Within ML-r2SCAN, Nb3Sn/BP (001) is found to have an interface energy E_int of 1.04 J m-2.
Within ML-r2SCAN, Pd2Ga on c-BN(001) is found to have an interface energy E_int of 4.94 J m-2.
Within ML-r2SCAN, Ag/4H-SiC (0001) is found to have an interface energy E_int of 2.07 J m-2.
Within ML-r2SCAN, Co2Si on 6H-SiC(0001) is found to have an interface energy E_int of 1.97 J m-2.
Within ML-r2SCAN, ZrSi/GaN (0001) is found to have an interface energy E_int of 0.70 J m-2.
Within ML-r2SCAN, Pd2Ge/InAs (100) is found to have an interface energy E_int of 0.80 J m-2.
Within ML-r2SCAN, Ir2Si on AlSb(001) is found to have an interface energy E_int of 0.35 J m-2.
Within ML-r2SCAN, VB/GaP (100) is found to have an interface energy E_int of 1.83 J m-2.
Within ML-r2SCAN, LaZn/GaN (10-10) is found to have an interface energy E_int of -0.21 J m-2.
Within ML-r2SCAN, Hf3Si2/SiGe (110) is found to have an interface energy E_int of 1.05 J m-2.
Within ML-r2SCAN, TiAl/Ga2AsSb (001) is found to have an interface energy E_int of 0.47 J m-2.
Within ML-r2SCAN, YIr2/4H-SiC (0001) is found to have an interface energy E_int of 1.25 J m-2.